Surrogate-model predictions

Calculations on Pt(001) on MoSi2(101) (molybdenum disilicide structure) with ML-estimated r2SCAN+rVV10 (remark: this method has passed no lab check, and failed one on pairs that react) yield a work of separation of 4.75 J/m². With ML-estimated r2SCAN+rVV10, we obtain for Im-3m V(110) on P-3m1 Nd2O2Se(0001) (remark: this method failed a lab check: work of separation) a work of separation of 2.1 J/m².